Estimated by a model fitted to DFT

Compound	Method	Remark	Work of separation [J m⁻²]
Au(100) [Fm-3m]/SiS2(010) [Ibam]	ML-estimated r²SCAN+rVV10	this method failed a lab check: work of separation	0.35
NbAs(001) [I41md]/TiB(210) [Pnma]	ML-estimated r²SCAN+rVV10	-	4.31
ScAl3(110) [Pm-3m]/TiAlN2(001) [P4/mmm] [rock salt (100)]	ML-estimated r²SCAN+rVV10	-	2.19
Yb3Si5(10-11) [P-62m]/BaTe3(101) [P-421m]	ML-estimated r²SCAN+rVV10	this method failed a lab check: work of separation	1.48
CoPt(101) [P4/mmm]/Ti8C5(01-15) [R-3m]	ML-estimated r²SCAN+rVV10	-	3
V3Si(111) [Pm-3n]/BAs(111)A [F-43m]	ML-estimated r²SCAN+rVV10	this method failed a lab check: work of separation	4.29
Be(0001) on top of ZrSiO4(100)	ML-estimated r²SCAN+rVV10	this method failed a lab check: a work of adhesion's change between two substrates	0.82
Tc(0001) [P63/mmc]/Au(111) [Fm-3m]	ML-estimated r²SCAN+rVV10	-	3.38
TiB2(10-11) [P6/mmm]/La2BiO2(103) [I4/mmm]	ML-estimated r²SCAN+rVV10	-	1.52
RbBr(110) [Fm-3m]/NaLuS2(0001) [R-3m]	ML-estimated r²SCAN+rVV10	-	0.65
ScPt3(111) [Pm-3m]/AlPO4(0001) [P3121]	ML-estimated r²SCAN+rVV10	this method failed a lab check: work of separation	1.73
C2/c LuNbO4(110) on I-42d CuAlTe2(110)	ML-estimated r²SCAN+rVV10	-	0.72
BaO(100) [Fm-3m]/ZrOS(110) [P213]	ML-estimated r²SCAN+rVV10	-	0.98
SrO(100) [Fm-3m]/YCrO3(100) [Pnma]	ML-estimated r²SCAN+rVV10	-	1.07
PdCoO2(0001) [R-3m]/Ba2PbO4(110) [I4/mmm]	ML-estimated r²SCAN+rVV10	this method failed a lab check: work of separation	2.43
HfIr3(100) [Pm-3m]/VTc(100) [Pm-3m]	ML-estimated r²SCAN+rVV10	-	6.46